compound & theory & remark & work of separation [J/m²] \\
\hline
SrHg(100) (Pm$\bar{3}$m)/ZnAs(010) (Pbca) junction & ML-r2SCAN+rVV10 & this method failed a lab check & 1.39 \\